These calculated values have been blurred a little, so none is exact

β-Ga2O3 (C2/m), Sn_Ga-Ti_Ga pair
functional: approximate HSE06
binding energy, neutral complex from neutral partners: 0.04 eV

HfO2 (Pca21), nearest-neighbour pair of N occupying one O site and a single H interstitial
functional: approximate HSE06
charge-conserving binding energy for N_O(-1) + H_i(+1) → N_O–H_i(0): 1.13 eV

HfZrO4 (Pc), F_O substitutional defect next to the La_Zr substitutional defect, an ordered alloy
functional: approximate HSE06
fixed-charge binding energy for F_O(+1) + La_Zr(0) → F_O–La_Zr(+1): -0.02 eV

β-Si3N4, H_i-H_i pair
functional: approximate HSE06
binding energy in the neutral charge state: 4.35 eV

4H-carborundum, substitutional F impurity at the C site next to a substitutional vanadium impurity at the Si site
functional: approximate hybrid DFT (HSE06)
binding energy E_b (positive means attraction) for neutral defects: 2.33 eV

wurtzite GaN, F_i-F_i pair
functional: approximate HSE06
remark: F_i can rearrange into a lower defect
pair binding energy (F_i(-1) + F_i(0) → F_i–F_i(-1)): 1.37 eV

ZB InP, complex of an O_P substitution and a silicon atom occupying an indium site
functional: approximate HSE06
binding energy for E_F pinned at the conduction band's bottom: 0.86 eV

diamond cubic Si (Fd-3m), B on the Si sublattice next to Ge on the Si sublattice
functional: approximate HSE06
neutral binding energy: 0.12 eV

wurtzite AlN, Hf atom occupying an Al site paired with a Zr atom occupying an Al site
functional: approximate HSE06
binding energy, neutral complex from neutral partners: 1.27 eV

α-quartz SiO2 (P3221), vacancy on the Si sublattice and substitutional Hf on the Si site side by side
functional: approximate HSE06
remark: Hf_Si–v_Si can rearrange into a lower defect
charge-neutral pair binding energy: 2.42 eV

monoclinic ZrO2 (P21/c), complex of C replacing an O atom and Y at a Zr site
functional: approximate HSE06
remark: C_O–Y_Zr(+5) may not be converged; C_O(+6) may not be converged
binding energy (positive if they attract) (C_O(+6) + Y_Zr(-1) → C_O–Y_Zr(+5)): 1.13 eV

α-Al2O3, Cl substituting for O with the F_O substitutional defect as its nearest neighbour
functional: approximate HSE06
binding energy at E_F = mid-gap: -0.15 eV

orthorhombic Si2N2O, one O atom in place of a host N atom adjacent to an extra H atom between lattice sites
functional: approximate HSE06
defect-pair binding energy for O_N(+1) + H_i(-1) → O_N–H_i(0): 2.53 eV

rock-salt MgO, complex of the O monovacancy and a single H interstitial at nearest-neighbour separation
functional: approximate HSE06
remark: the atom fills the vacancy
binding energy (positive if they attract) (v_O(0) + H_i(+1) → v_O–H_i(+1)): 4.48 eV